These calculated values have been blurred a little, so none is exact.

At the approximate r²SCAN level, the binding energy for (O_i-O_i)^0 formed from O_i^0 + O_i^0 (energy cost of separating the pair) for the (O_i–O_i) defect complex in monoclinic O2Zr (P21/c) (remark: O_i–O_i(0) is lower with its parts further apart) is -0.24 eV.
For the AuSn4(010)/TiS3(10-1) interface (remark: this method failed a lab check: work of separation), the approximate r2SCAN+rVV10 work of separation is 0.6 J/m².
With approximate r²SCAN, the diffusion activation energy Q for diffusion of the Al_Ni-V_Ni complex in fcc Ni (Fm-3m) is 2.59 eV.
Q: What is the approximate HSE06 + spin-orbit coupling dopant segregation energy referenced to the bulk for P_Si at the a-Ti0.50Si0.50/Si contact (sample 14, plane 2, site 2, neighbours: 2 Ti, 3 Si)? A: about -0.7 eV.
Evaluating the dopant segregation energy referenced to the bulk for a-Ti0.50Si0.50/Si contact sample #6 with Si-site Ga in the film (site #1, neighbors 2 × Ti, 4 × Si) with approximate r2SCAN (Ansatz, on VASP's structure, k points: 4) gives -1.0 eV.
Within approximate HSE06, the binding energy for neutral defects (energy cost of separating the pair) for the (V_O–V_Sc) defect complex in cubic O3Sc2 (Ia-3) comes to about 5.48 eV.
For tin substituted for germanium or silicon at the interface of Si0.5Ge0.5 grown on Si(111) (1.95×10¹⁴ atoms/cm²) (remark: the alloy is an ordered stand-in), we find the approximate HSE06 energy of segregation to the interface from within Si0.5Ge0.5 to be about -0.02 eV.
The approximate HSE06 data give the binding energy for (Al_Ga-Sc_Ga)^0 formed from Al_Ga^0 + Sc_Ga^0 (energy cost of separating the pair) for the (Al_Ga–Sc_Ga) defect complex in alpha-GaN as -0.05 eV.
Entry for diffusion of the Nb_Ta-V_Ta complex in rock-salt CTa (Fm-3m): approximate r²SCAN highest transition-state energy among solute hops = about 5.1 eV.
Approximate PBE0 puts the ε(1−/2−) − E_v for Li on Ga's site in beta-Ga2O3 (C2/m) at about 1.63 eV.
This section concerns O in place of As at the interface of Al0.25Ga0.75As on GaAs(001) (1.56×10¹⁴ per cm²), whose energy of segregation to the interface from within Al0.25Ga0.75As in approximate HSE06 is -0.04 eV.
For the (Mg_Sc–V_O) defect complex in cubic O3Sc2 (Ia-3), approximate HSE06 gives the binding energy for neutral defects (energy cost of separating the pair) as 4.37 eV.
Approximate HSE06 metastable E_c − ε(1−/2−) for the (In_Hf–Y_Hf) defect complex in monoclinic HfO2: 5.4 eV.
With exchange and correlation described by approximate r2SCAN+rVV10 with HSE06 band edges, the conduction band step from MoSeS to phosphorene for a phosphorene/MoSeS heterobilayer is 0.6 eV.
Approximate r2SCAN+rVV10 with HSE06 band edges Schottky barrier Φ_p for P-3m1 Sc2C(0001) on P63mc ZnO(0001)A (remark: this method failed a lab check: a barrier's change between two metals on one substrate): about 1.67 eV.
In this work, the valence band step from Al0.1875Ga0.8125As0.6875Sb0.3125 to In0.125Ga0.875As0.8125Sb0.1875 for In0.125Ga0.875As0.8125Sb0.1875/Al0.1875Ga0.8125As0.6875Sb0.3125 on a (001) InP substrate at the approximate HSE06 + spin-orbit coupling level is 0.2 eV.
For the work of separation for the Ga2AsP(001) [zincblende (100)]/SiO2(001) (I-42d) interface, the approximate r2SCAN+rVV10 value is 1.4 J/m².
